Surrogate-model predictions for possibly hypothetical materials.

We ran ML-r²SCAN shifted to the HSE06 gap + spin-orbit coupling on trigonal K3I2Br (#164) and found that its predicted onset energy in excess of the band gap Eg is 0.065 eV.

When trigonal Ta3SeBr4Cl3 (#156) is calculated with ML-r²SCAN+rVV10 shifted to the HSE06 gap, the predicted onset energy in excess of the band gap Eg is 0.000 eV.

We ran ML-r²SCAN+rVV10 shifted to the HSE06 gap on C6H18FeBiN4S5Sb2 (P-1) and found that its predicted onset energy in excess of the band gap Eg is 0.085 eV.

When monoclinic CsMnTe2 (#15) is calculated with ML-r²SCAN+rVV10 shifted to the HSE06 gap, the predicted onset energy in excess of the band gap Eg is 0.167 eV.

When Cd2EuBiO6 (R3) is calculated with ML-r²SCAN shifted to the HSE06 gap, the predicted onset energy in excess of the band gap Eg is 0.151 eV.

When C11H15BN3 (P21/m) is calculated with ML-r²SCAN+rVV10 shifted to the HSE06 gap, the predicted onset energy in excess of the band gap Eg is 0.049 eV.

When triclinic AgMn(HSeO3)2Br (#1) is calculated with ML-r²SCAN shifted to the HSE06 gap, the predicted onset energy in excess of the band gap Eg is 0.118 eV.

When orthorhombic Ba3CdO4 (#65) is calculated with ML-r²SCAN shifted to the HSE06 gap, the predicted onset energy in excess of the band gap Eg is 0.432 eV.

We ran ML-r²SCAN+rVV10 shifted to the HSE06 gap on monoclinic Np(SO4)2 (#12) and found that its predicted onset energy in excess of the band gap Eg is 0.128 eV.

We ran ML-r²SCAN+rVV10 shifted to the HSE06 gap on CaGe3Cl8 (R-3m) and found that its predicted onset energy in excess of the band gap Eg is 0.280 eV.

When monoclinic CdTiF5 (#12) is calculated with ML-r²SCAN+U shifted to the HSE06 gap, the predicted onset energy in excess of the band gap Eg is 1.192 eV.

When orthorhombic CsKLiBr3 (#63) is calculated with ML-r²SCAN+rVV10 shifted to the HSE06 gap, the predicted onset energy in excess of the band gap Eg is 0.103 eV.

When tetragonal Rb2TeI2Cl4 (#87) is calculated with ML-r²SCAN+rVV10 shifted to the HSE06 gap, the predicted onset energy in excess of the band gap Eg is 0.355 eV.

We ran ML-r²SCAN+rVV10 shifted to the HSE06 gap on tetragonal AlSi2TePSe7 (#112) and found that its predicted onset energy in excess of the band gap Eg is 0.341 eV.

When orthorhombic BaMgVMo3O11 (#17) is calculated with ML-r²SCAN+U shifted to the HSE06 gap, the predicted onset energy in excess of the band gap Eg is 0.141 eV.

We ran ML-r²SCAN shifted to the HSE06 gap on orthorhombic CsMgGaF6 (#74) and found that its predicted onset energy in excess of the band gap Eg is 0.307 eV.

We ran ML-r²SCAN+rVV10 shifted to the HSE06 gap on Ba8As5H (I-4) and found that its predicted onset energy in excess of the band gap Eg is 0.092 eV.

We ran ML-r²SCAN shifted to the HSE06 gap on orthorhombic ordered AgAlTe0.5S1.5 (#44) and found that its predicted onset energy in excess of the band gap Eg is 0.292 eV.

We ran ML-r²SCAN shifted to the HSE06 gap on tetragonal MgHfN2 (#141) and found that its predicted onset energy in excess of the band gap Eg is 0.944 eV.

When orthorhombic V5ZnCrSn2O12 (#31) is calculated with ML-r²SCAN+U shifted to the HSE06 gap, the predicted onset energy in excess of the band gap Eg is 0.099 eV.

We ran ML-r²SCAN+rVV10 shifted to the HSE06 gap on monoclinic Rb3GaTe3 (#12) and found that its predicted onset energy in excess of the band gap Eg is 0.218 eV.

When Mn2(SO4)3 (C2/c) is calculated with ML-r²SCAN+U shifted to the HSE06 gap, the predicted onset energy in excess of the band gap Eg is 0.066 eV.

When hexagonal Ni2(TeO3)F2 (#187) is calculated with ML-r²SCAN+U shifted to the HSE06 gap, the predicted onset energy in excess of the band gap Eg is 0.218 eV.

We ran ML-r²SCAN+rVV10 shifted to the HSE06 gap on triclinic KTbGeCl6 (#1) (remark: 4f levels left out) and found that its predicted onset energy in excess of the band gap Eg is 0.078 eV.